Crystal, Theory, Remark, Mass density [g/cm³]
amorphous Al52Bi48 oxide, ML-r2SCAN+rVV10, a learned potential made the glass, 6.38
amorphous Cu80Hf12Si8 oxide, ML-r2SCAN+rVV10, a learned potential made the glass, 6.09
amorphous Ni90W6Zr4 alloy, ML-r²SCAN, a learned potential made the glass, 9.89
amorphous Hf76Sc15Ta9 oxide, ML-r2SCAN+rVV10, a learned potential made the glass, 8.70
amorphous Al51Hf41Ti8 oxynitride with 14% N, ML-r2SCAN+rVV10, a learned potential made the glass, 6.37
a-As40S30Sb30, ML-r2SCAN+rVV10, a learned potential made the glass, 4.63
amorphous Sc38Sb3Te54S5, ML-r2SCAN+rVV10, a learned potential made the glass, 4.83
a-Se63S19Ge18, ML-r2SCAN+rVV10, a learned potential made the glass, 3.78
a-Nb2O5-SiO2-TiO2 (molar ratio 51.5:39.4:9.1), ML-r2SCAN+rVV10, a learned potential made the glass, 3.64
a-Ge43B34Te23, ML-r2SCAN+rVV10, a learned potential made the glass, 5.07
a-S67Se26Ge7, ML-r2SCAN+rVV10, a learned potential made the glass, 2.73
a-CaO-HfO2 (molar ratio 60:40), ML-r2SCAN+rVV10, a learned potential made the glass, 5.66
amorphous Pb86Mo14 oxide, ML-r2SCAN+rVV10, a learned potential made the glass, 7.78
a-B70Zr30, ML-r²SCAN, a learned potential made the glass, 5.74
a-S83Ga17, ML-r2SCAN+rVV10, a learned potential made the glass, 2.48
a-GeO2-WO3-B2O3 (molar ratio 53.7:41.1:5.3), ML-r2SCAN+rVV10, a learned potential made the glass, 4.37